Surrogate-model predictions

Q: What does ML-predicted HSE06 give for the Al_{Y}–Te_{O} pair in cubic yttria?
A: The pair binding energy (energy cost of separating the pair) for E_F = E_v + E_g/2 is 1.46 eV.

Task: estimate the estimated HSE06 result for the Ag_{C}–Nᵢ pair in 3C-silicon carbide [F-43m, cubic].
Answer: pair binding energy (energy cost of separating the pair) for neutral defects 1.95 eV